These calculated values have been blurred a little, so none is exact

Compound & System & Functional & Binding energy E_b (positive means attraction) for Al_Hf′ + Al_Hf′ → (Al_Hf–Al_Hf)′′ [eV] \\
\hline
baddeleyite-type HfO2 & (Al_Hf + Al_Hf) complex & approximate HSE06 & -0.01 \\